| Formula | Space group | System | Functional | Remark | Result |
|---|---|---|---|---|---|
| single-layer BiOCl supported on Pt<sub>3</sub>Sn(111) | - | - | ML-r²SCAN+rVV10 | - | unrelaxed work of separation W<sub>sep</sub> 0.34 J/m^2 |
| OPb | Fddd | (001) surface, from the bulk band edges | ML-HSE06 hybrid DFT | - | ionization energy 5.10 eV |
| orthorhombic GdAlCd<sub>2</sub> | Cmcm, no. 63 | (010) facet | ML-r2SCAN meta-GGA | - | surface energy per unit area 0.95 J/m^2 |
| Pb(001) bonded to HfSiO<sub>4</sub>(101) | - | - | ML-r²SCAN+rVV10 | this method failed a lab check | separation work 0.63 J/m^2 |
| orthorhombic TiSc<sub>2</sub>Ga<sub>2</sub> | Cmcm, no. 63 | - | ML-r2SCAN meta-GGA | - | predicted energy gap 0.00 eV |
| orthorhombic CsPt<sub>10</sub>As<sub>3</sub> | Amm2, no. 38 | - | ML-r2SCAN meta-GGA | - | bulk resistivity at room temperature 47 μΩ-cm |
| amorphous Si–C–N–H (56 at.% Si, 20 at.% C, 4 at.% N and 20 at.% H, ρ = 2.464 g/cm³) | - | - | ML-r2SCAN meta-GGA | a learned potential made the glass | ε<sub>s</sub> 13.8 |
| MgZn3O4 | P-43m | (110) surface | ML-r2SCAN meta-GGA | - | ionization energy 6.03 eV |
| Rh solute in Ru at 700 K | - | - | ML-r2SCAN meta-GGA | - | GB segregation free energy -0.18 eV |
| As2TeSeBr2 | Pm | - | ML-r²SCAN+rVV10 | - | effective hole mass 0.98 m₀ |
| R3m GeTe(11-20) on I-42d ZnSnSb2(110) | - | - | ML-r²SCAN+rVV10 | this method failed a lab check | ideal work of separation (W<sub>sep</sub>) 0.77 J/m^2 |
| hexagonal CaNi<sub>6</sub>As<sub>4</sub> | P-6m2, no. 187 | - | ML-r2SCAN meta-GGA | - | bulk resistivity at room temperature 42.2 μΩ-cm |
| orthorhombic Sr<sub>2</sub>PdSn<sub>6</sub> | Cmce, no. 64 | (110) facet | ML-r2SCAN meta-GGA | - | work function φ 3.69 eV |
| interface of GaAs<sub>1−x</sub>P<sub>x</sub> (x = 0.1875) with Si<sub>1−x</sub>Ge<sub>x</sub> (x = 0.21875) grown on Si<sub>0.03125</sub>Ge<sub>0.96875</sub>(110) | - | - | ML-HSE06+SOC | this method failed a lab check | valence band discontinuity ΔE<sub>v</sub> (positive if higher in the first layer) -0.11 eV |
| tetragonal Cu<sub>6</sub>NbVTe<sub>8</sub> | P-42m, no. 111 | magnesium substitutional on copper, at the chemical potential limit most favorable to the defect | ML-r²SCAN+rVV10 with HSE06 band edges | further charges may be stable | formation energy ΔE<sub>f</sub> with the Fermi level at the center of the bandgap 1.29 eV |
| Mn4Bi7SbO16 | Fd-3m | - | ML-r²SCAN+rVV10 | - | shear modulus of elasticity 30.4 GPa |